# Approximate values from a learned model for possibly hypothetical materials

We ran ML-r²SCAN+U on orthorhombic Ag2LiFeF6 [Cccm, #66] and found that its F_vib(600 K) is -122 meV/atom. When rhombohedral PaHTeCl [R3m, #160] is calculated with ML-r²SCAN+rVV10, the imaginary part of the interband dielectric function at 1.5 eV is 1.54. When rhombohedral La2SeS2 [R3m, #160] is calculated with ML-r²SCAN+rVV10 and r²SCAN, the electron polaron effective mass is 1.20 m0. When monoclinic NbNi2Te2O [P2_1/m, #11] is calculated with ML-r²SCAN+rVV10, the reflectance (λ = 633 nm) is 42.3 %. We ran ML-r2SCAN on orthorhombic SrGa2Si2 [Cmcm, #63] and found that its imaginary part of the interband dielectric function at 1.25 eV is 10.7. We ran ML-r2SCAN on triclinic AgGeIrCl4F3 [P-1, #2] and found that its C13 is 14 GPa. We ran ML-r2SCAN on cubic TaMnN2 [F-43m, #216] and found that its average imaginary part of the interband relative permittivity (800–2500 nm) is 13.8. When LaMnTeO6 [P-31c] is calculated with ML-r²SCAN+U, the valence-band hole effective mass within the ab plane is 6.5 m0. When hexagonal Co3InB2 [P6_3/mmc, #194] is calculated with ML-r2SCAN, the ρ × λ (best axis) is 17.2 ×10⁻¹⁶ Ω m². We ran ML-r2SCAN on triclinic Ti2Ga2Pd6Ru3 [P1, #1] and found that its transverse contraction ratio is 0.343. When Y2CoPbO6 [P21/c] is calculated with ML-r²SCAN+U, the F_vib(1000 K) is -258 meV/atom. When scheelite-type LiSmMo2O8 [I-4, #82] (temp. 300 K) is calculated with ML-r2SCAN, the 50% thermal conductivity accumulation frequency is 56.3 1/cm. When rhombohedral RaLa2O4 [R3m, #160] is calculated with ML-HSE06, the net magnetic moment μ is 0.000 μB/atom. We ran ML-r2SCAN on monoclinic Y3Sc2Si2Pt3F35 [P2_1/c, #14] and found that its IR intensity of the most intense mode is 1659 km/mol. We ran ML-r²SCAN+rVV10 on an orthorhombic Ag2SnTe2S(110) slab [Cmc2_1, #36] and found that its estimated band gap at the surface is 0.18 eV. We ran ML-r²SCAN+rVV10 and r²SCAN on rhombohedral RbK2Cu3As2 [R-3m, #166] and found that its hole-polaron binding energy E_b is 26.1 meV.